ML estimates for real and hypothetical materials (not simulated directly)

the AgNiGa2 (013) surface in #47 was studied in ML-r2SCAN meta-GGA, where its surface energy per unit area equals 0.88 J/m2.

Within ML-r2SCAN+rVV10, Fm-3m LaS(100) on Fm-3m Li2O(111) (remark: this method failed a lab check) is found to have a work per unit area to separate the interface into two free surfaces of 0.41 J/m2.

Within ML-r2SCAN meta-GGA, Ba4Sr2Ce3H24 in #160 is found to have an electron band mass of 18.5 m0.

The Fe–Ni antisite pair in Hf4FeNi3IrPt3 in #119 (charge: 0) was studied in ML-r2SCAN meta-GGA, where its site-exchange energy for two neighboring atoms equals -0.03 eV.

monolayer Bi2Te3 on TiSe2 was studied in ML-r2SCAN+rVV10 with HSE06 band edges (remark: this method failed a lab check), where its Ec − EF at the interface equals 0.26 eV.

Within ML-r2SCAN meta-GGA, CaTa8O21 in #13 is found to have an estimated VBM–CBM gap of 3.66 eV.

Within ML-r2SCAN meta-GGA, AgCd on an a-HfO2 substrate (remark: a learned potential made the glass) is found to have a work of adhesion Wad for rigid separation of 0.60 J/m2.

As vacancy in Re6GaAs13 in R3m was studied in ML-DD-RSH-CAM (remark: further charges may be stable), where its (+/0) defect level above the top of the valence band equals 0.41 eV.